Estimates for ideal, clean interfaces

monoclinic TaSb2(10-1) on top of hexagonal ZrB2(0001)
functional: surrogate r2SCAN+rVV10
work of separation: 2.72 J m⁻²

cubic ZrW2(111) on top of tetragonal Pt3Ge(101)
functional: surrogate r2SCAN+rVV10
work of separation: 5.55 J m⁻²